Task: estimate the ML-HSE result for CaBi4O8 (P-1).
Answer: estimated electronic band gap 1.9 eV